Estimates for ideal, clean interfaces

a film of cubic NbC(100) on cubic La(110) was studied in surrogate r2SCAN+rVV10, where its work of interfacial separation equals 2.3 J/m².

Within surrogate r2SCAN+rVV10, a film of cubic Cs2PbCl6(100) on rhombohedral Bi2Te2Se(0001) is found to have a work of interfacial separation of 0.1 J/m².

Within surrogate r2SCAN+rVV10, a film of cubic ZrN(100) on tetragonal ZrH2(101) is found to have a work of interfacial separation of 1.6 J/m².

Within surrogate r2SCAN+rVV10, Pm-3m NdB6(111) on Fm-3m VH2(111) is found to have a work of interfacial separation of 2.2 J/m².

Within surrogate r2SCAN+rVV10, a film of tetragonal K2HgO2(110) on t-ZrO2(100) is found to have a work of interfacial separation of 1.3 J/m².

a film of half-Heusler LiAlGe(110) on rhombohedral RbNdS2(10-14) was studied in surrogate r2SCAN+rVV10, where its work of interfacial separation equals 0.7 J/m².

Within surrogate r2SCAN+rVV10, RuAl(110) on ZnF2(110) (rutile structure) (remark: this method failed a lab check: a work of adhesion's change between two substrates) is found to have a work of separation (WoS) of 0.9 J/m².

a film of cubic TiN(100) on cubic YB6(110) was studied in surrogate r2SCAN+rVV10, where its work of interfacial separation equals 2.3 J/m².

Within surrogate r2SCAN+rVV10, a film of NaCl-type KH(100) on tetragonal GeO2(100) is found to have a work of interfacial separation of 0.5 J/m².

I-42m Cu2CdSiTe4(001) on Pm-3m BaSnO3(100) was studied in surrogate r2SCAN+rVV10, where its work of interfacial separation equals 0.9 J/m².

Within surrogate r2SCAN+rVV10, a film of orthorhombic Mo2C(101) on tetragonal ScVO4(100) (remark: this method failed a lab check: work of separation) is found to have a work of interfacial separation of 2 J/m².

Within surrogate r2SCAN+rVV10, a film of hexagonal Ru(10-11) on B1 LuN(100) (remark: this method failed a lab check: work of separation) is found to have a work of interfacial separation of 2.2 J/m².

a film of CrSi2-type TaGe2(0001) on tetragonal BaSe3(100) was studied in surrogate r2SCAN+rVV10 (remark: this method failed a lab check: work of separation), where its work of interfacial separation equals 1.7 J/m².

a film of rhombohedral Ni3C(01-12) on tetragonal MoO2(101) was studied in surrogate r2SCAN+rVV10, where its work of interfacial separation equals 2.4 J/m².

Cr(110)/Li2SiO3(100) was studied in surrogate r2SCAN+rVV10 (remark: this method failed a lab check: a work of adhesion's change between two substrates), where its work of separation (WoS) equals 0.7 J/m².

a film of fcc Cu(100) on rhombohedral CaSnF6(01-12) was studied in surrogate r2SCAN+rVV10 (remark: this method failed a lab check: work of separation), where its work of interfacial separation equals 0.6 J/m².

a film of CaFe2O4-type SrY2O4(100) on trigonal BiPO4(0001) was studied in surrogate r2SCAN+rVV10, where its work of interfacial separation equals 1.1 J/m².

Within surrogate r2SCAN+rVV10, a film of cubic V3Sn(111) on FeSi-type PdGa(111) is found to have a work of interfacial separation of 4.3 J/m².

Within surrogate r2SCAN+rVV10, a film of cubic ScPt3(110) on hexagonal Ti(10-10) is found to have a work of interfacial separation of 5.8 J/m².

Within surrogate r2SCAN+rVV10, P-3m1 Cs2PtC2(10-10) on P-43m Cu3NbS4(100) is found to have a work of interfacial separation of 0.7 J/m².

P-421c Pd4Se(100) on Pm-3m HoMg(110) was studied in surrogate r2SCAN+rVV10, where its work of interfacial separation equals 4 J/m².

Within surrogate r2SCAN+rVV10, a film of orthorhombic Cs2P3(001) on orthorhombic GdAlO3(110) is found to have a work of interfacial separation of 0.5 J/m².

Pbam Bi2Al4O9(001) on Pa-3 RuS2(100) was studied in surrogate r2SCAN+rVV10, where its work of interfacial separation equals 0.6 J/m².

Within surrogate r2SCAN+rVV10, a film of tetragonal NbP(001) on tetragonal Fe2B(001) is found to have a work of interfacial separation of 4.8 J/m².

a film of cubic ScPd3(111) on layered perovskite Ca3Ti2O7(110) was studied in surrogate r2SCAN+rVV10 (remark: this method failed a lab check: work of separation), where its work of interfacial separation equals 1.4 J/m².

Within surrogate r2SCAN+rVV10, a film of B35 CoSn(0001) on cubic Rb2S(111) (remark: this method failed a lab check: work of separation) is found to have a work of interfacial separation of 0.6 J/m².

Y(0001) on Ta2O5(111) (B-type pentoxide structure) was studied in surrogate r2SCAN+rVV10 (remark: this method failed a lab check: a work of adhesion's change between two substrates), where its work of separation (WoS) equals 2.7 J/m².

Within surrogate r2SCAN+rVV10, a film of cubic YbHg(100) on high-temperature hexagonal BaAl2O4(0001) (remark: this method failed a lab check: work of separation) is found to have a work of interfacial separation of 1.7 J/m².

a film of tetragonal TiAl(101) on orthorhombic Cu2GeTe3(121) was studied in surrogate r2SCAN+rVV10, where its work of interfacial separation equals 2 J/m².

Within surrogate r2SCAN+rVV10, a film of D03 Fe3Si(111) on trigonal MgBr2(0001) (remark: this method failed a lab check: work of separation) is found to have a work of interfacial separation of 0.3 J/m².

a film of orthorhombic SrGd2O4(100) on rhombohedral Ba3Nb2O8(0001) was studied in surrogate r2SCAN+rVV10, where its work of interfacial separation equals 0.8 J/m².

Within surrogate r2SCAN+rVV10, CuZn(110)/CaSnO3(001) (remark: this method failed a lab check: a work of adhesion's change between two substrates) is found to have a work of separation (WoS) of 1.2 J/m².